Estimates, from a fitted model

For each compound: ML-estimated band gap energy [eV]; ML-estimated Debye temperature [kelvin]
Cu₂HgSbTe₃Se = 0.45, 177
Ba4CaGe1.9Sn0.1N6 = 2.0, 285
Zr₀.₆Ti₀.₄S₃ = 1.5, 312
KScGeSe₄ = 1.8, 189
As₂Al = 1.1, 341
CsZn0.96Cd0.04Cl3 (P63/mmc) = 6.1, 153
AsSbFe = 0.11, 422
NdO₈Se₂V = 2.7, 352
ZnC₂S₂N₂ = 4.2, 224
YbCl₀.₆Br₀.₄O = 3.7, 244
GaP₀.₉₉₃₄N₀.₀₀₆₆ = 2.2, 443
BaPAuF (Cmme) = 1.0, 210
Tl₃Cr₂P₂.₉Nb₀.₁S₁₂ = 1.5, 194
Sb₂Te₀.₆S₂.₄ = 1.2, 196
Ag₃Zn₆In₃Sn₂Se₁₆ = 1.4, 207
CsBr₀.₂Cl₀.₈ = 7.6, 163
MgO₀.₇₅S₀.₂₅ = 6.0, 750
Cs₂WO₀.₇Cl₅.₃ = 1.2, 138
Cd₂Ag₂Te₂.₁Se₀.₉ = 0.8, 147
EuBi4S7 = 0.9, 197
LiFeSe₂ = 0.64, 218
BaAl₂Se₄ = 4.2, 226
Mg9Cd3Te13Ni = 1.9, 175
Pb₀.₆₅Sr₀.₃₅Se = 1.3, 194